Properties predicted by machine learning for known or invented materials

Calculations on Rh2C3 (Pbam) with ML-PBEsol + SOC yield an electron-phonon resistivity at 300 K of 18 μΩ·cm. Calculations on SbW₂Se₃SBr₂Cl (#2) with ML-r²SCAN yield a bulk modulus B_0 of 21 GPa. Calculations on the SrHfO₃/La₀.₅Bi₀.₅Sc₀.₅Lu₀.₅O₃ heterojunction grown on SrSnO₃(001) with an ML model of a dielectric-dependent hybrid + SOC (remark: this method failed a lab check) yield a CBM of La₀.₅Bi₀.₅Sc₀.₅Lu₀.₅O₃ relative to SrHfO₃ of -1.2 eV. Calculations on the point defect v_Tl⁰ in Tl₂ZnGeS₄ (#82) (at the Tl-rich extreme) with ML-r²SCAN yield a defect formation energy of 1.7 eV. With an ML model of the study of a defect (r2SCAN+rVV10, against HSE06's band edges), we obtain for the point defect P_S in Tl₂CS₃ (thallium(I) trithiocarbonate) (#15) (remark: further charges may be stable) a defect formation energy (DFE) with E_F at the center of the band gap, under defect-favoring growth conditions of 2.4 eV. Calculations on the PbZr₀.₇₅Ti₀.₂₅O₃/SrHfO₃ heterojunction grown on Sr₀.₅Pb₀.₅Hf₀.₇₅Ti₀.₂₅O₃(001) with an ML model of a dielectric-dependent hybrid + SOC (remark: this method failed a lab check) yield a CBM of SrHfO₃ relative to PbZr₀.₇₅Ti₀.₂₅O₃ of 2.0 eV. With ML-HSE06 + SOC, we obtain for the InAlP (62.5% In)/HgMgS (31.25% Hg) heterojunction grown on InP(001) (remark: this method failed a lab check) a VBM of In₀.₆₂₅Al₀.₃₇₅P relative to Hg₀.₃₁₂₅Mg₀.₆₈₇₅S of 0.9 eV. With ML-r²SCAN, we obtain for the V₃MnGa₂N₂ (101̄2) surface (#194) a work function Φ of 4.0 eV.